crystal; space group; method; highest magnetic moment on any atom [μB]
Co3In2Ge2; Immm, orthorhombic; ML-r²SCAN; 0.89